# Machine-learning estimates for real and hypothetical materials

Calculations on amorphous magnesium aluminum oxynitride (Al/(Mg+Al) = 0.44, N/(N+O) = 0.37) with ML-HSE06 (remark: a learned potential made the glass) yield a predicted gap with tail states of 3.23 eV. Calculations on a-Te₀.₅₈As₀.₂₇Sb₀.₀₉Si₀.₀₆ with ML-HSE06 (remark: a learned potential made the glass) yield a predicted gap without tail states of 1.37 eV.